Estimated by a model fitted to DFT

Within surrogate HSE06, a complex of substitutional beryllium on the zinc sublattice and a Mn_i interstitial in zinc-blende ZnS (remark: shallow levels aren't counted) is found to have a transition level above valence band (+3/+2) of 0.23 eV.
Within surrogate HSE06, Ge at a Ga site beside a Ca atom occupying a Ga site in wurtzite GaN [P63mc] (remark: shallow levels aren't counted) is found to have a position of the +1/0 level above the VBM of 0.18 eV.
Within ML-HSE06, Be on Hf's site next to Zr on Hf's site in monoclinic HfO2 (remark: shallow levels aren't counted) is found to have a transition level above valence band (0/-2) of 1.4 eV.
The first-neighbour pair formed by Te substituting for O and Re substituting for Ti in anatase TiO2 was studied in ML-predicted HSE06 (remark: shallow levels aren't counted), where its thermodynamic +2/+1 level above the valence band equals 2.93 eV.
Within estimated HSE06, a N atom at an interstitial site beside Te replacing a C atom in 4H-SiC (remark: shallow levels aren't counted) is found to have a ε(+1/-1) above the valence band maximum of 2.81 eV.
The nearest-neighbour configuration of the Au-on-Si substitution and Mg substituting for Ge in SiGe, ordered as zinc blende (the real alloy is random) was studied in ML-estimated HSE06 (remark: shallow levels aren't counted), where its (+1/0) level measured from the valence band maximum equals 0.02 eV.
A potassium interstitial beside nitrogen in place of one oxygen atom in cubic Sc2O3 [Ia-3] was studied in ML-predicted HSE06 (remark: shallow levels aren't counted), where its +1/0 thermodynamic level (from VBM) equals 1.86 eV.
Within surrogate HSE06, Hf on Sn's site next to Si on O's site in rutile SnO2 (remark: shallow levels aren't counted) is found to have a ε(+6/+4) referenced to the valence band edge of 1.21 eV.